{"compound": "triclinic ordered SrZr0.5Ti0.5SnO5", "space_group": "P-1, No. 2", "method": "ML-r2SCAN", "hole density of states mass [m_e]": 7}
{"compound": "Y2F3Cu4", "space_group": "C2/m", "method": "ML-r2SCAN", "elastic constant (C33) [GPa]": 114}
{"compound": "Sr3ScBi3", "space_group": "P21/c", "system": "(100) surface, from the bulk band edges", "method": "ML-HSE06", "electron affinity [eV]": 2.5}
{"compound": "C5H4CoNO3W", "space_group": "P21/c", "method": "ML-r²SCAN+rVV10", "vibrational free energy (100 K) [meV/atom]": 163}